Machine-learning estimates, not calculations

tetragonal Nb₃B₂(110) grown on orthorhombic NbB(001)
functional: estimated r²SCAN+rVV10
W_sep: 5.69 J/m^2